# Neural-network predictions

Crystal	Theory	Remark	Unrelaxed interfacial separation energy per unit area [J/m²]
ScCa on top of silica	ML-r²SCAN	a learned potential made the glass	3.26
Fe₃Ir on top of hafnium oxide	ML-r²SCAN	a learned potential made the glass	2.36
Nb3Mn on amorphous HfO2	ML-r²SCAN	a learned potential made the glass	3.03
CdPb on top of hafnium silicate	ML-r²SCAN	a learned potential made the glass	0.19
crystalline ScTiN2 on amorphous HfSiO4 with 4.5 O/nm² between them	ML-r²SCAN	a learned potential made the glass	3.32
crystalline Hf₃WN₄ on top of alumina	ML-r²SCAN	a learned potential made the glass	1.05
crystalline Ta₃MoN₄ on top of zirconia, with 4.5 interfacial O atoms per nm²	ML-r²SCAN	a learned potential made the glass	4.68
Zr3Fe on amorphous ZrO2 with 2 O/nm² between them	ML-r²SCAN	a learned potential made the glass	3.96
cobalt monosilicide on top of hafnium silicate	ML-r²SCAN	a learned potential made the glass	0.67
AuMo on top of alumina	ML-r²SCAN	a learned potential made the glass	0.87
Nb₃Mn on top of alumina	ML-r²SCAN	a learned potential made the glass	2.68
Mo₃Ga on top of hafnium oxide	ML-r²SCAN	a learned potential made the glass	1.68
CrRh3 on amorphous SiO2	ML-r²SCAN	a learned potential made the glass	0.79
Ti3Be on amorphous Al2O3	ML-r²SCAN	a learned potential made the glass	3.88
Lu₃Pd on top of zirconia	ML-r²SCAN	a learned potential made the glass	4.58
RhTi on top of zirconia, with 4.5 interfacial O atoms per nm²	ML-r²SCAN	a learned potential made the glass	3.95
ScGa on top of hafnium oxide	ML-r²SCAN	a learned potential made the glass	3.24
crystalline Ta₃Zr on top of zirconia	ML-r²SCAN	a learned potential made the glass	3.75
Sb3Ba on amorphous ZrO2	ML-r²SCAN	a learned potential made the glass	1.19
In₃Ag on top of alumina	ML-r²SCAN	a learned potential made the glass	0.41
crystalline WZrN2 on amorphous Al2O3	ML-r²SCAN	a learned potential made the glass	1.33
crystalline osmium on top of zirconia	ML-r²SCAN	a learned potential made the glass	1.74
Pt₃Cd on top of silica	ML-r²SCAN	a learned potential made the glass	0.43
AgNi on top of alumina	ML-r²SCAN	a learned potential made the glass	0.62
W₃Ga on top of silica	ML-r²SCAN	a learned potential made the glass	0.60
crystalline PdWC₂ on top of hafnium oxide, with 2 interfacial O atoms per nm²	ML-r²SCAN	a learned potential made the glass	2.64
BeTa on top of alumina	ML-r²SCAN	a learned potential made the glass	2.82
crystalline TaZrC₂ on top of zirconia, with 4.5 interfacial O atoms per nm²	ML-r²SCAN	a learned potential made the glass	3.70
Zn₃Cu on top of hafnium oxide	ML-r²SCAN	a learned potential made the glass	0.91
crystalline NbZr on top of silica	ML-r²SCAN	a learned potential made the glass	2.97
PtPb on top of hafnium oxide	ML-r²SCAN	a learned potential made the glass	0.28
IrZn on top of alumina	ML-r²SCAN	a learned potential made the glass	1.19